README: all listed values are machine-learned estimates of what the stated method would give and should not be cited as calculations or measurements. Some random noise has been added.

[ML-r2SCAN] The interface segregation energy (referenced to the dopant inside the semiconductor, negative if the best interface site attracts it) for one W atom in an interstitial position at the junction of Ti2N (relaxed from COD 1100031) and SiGe(001) (remark: an idealized interface) is about -3.0 eV.
ML-r2SCAN predicts the bulk-to-interface segregation energy for the Ag interstitial at the interface that Ge(001) forms with amorphous Tm0.9Zn0.1O1.45 (remark: an idealized interface; a learned potential made the glass) to be -2.13 eV.
The ML-r2SCAN dopant segregation energy (best interface site relative to the semiconductor interior, negative if the interface is preferred) for the Ga-on-Si substitution at the interface of Si(001) with an overlayer of YRh2 (remark: an idealized interface) is -1.38 eV.
For a single Na interstitial sitting between the Nb5Si3 film and the Ge(001) surface (remark: an idealized interface), the segregation energy (final minus initial energy as the dopant leaves the semiconductor interior for the best interface site) expected from ML-r2SCAN is -1.0 eV.
